Surrogate-model predictions for materials that may not exist.

[ML-HSE06] MgIrF6 (R-3): birefringence Δn = 0.014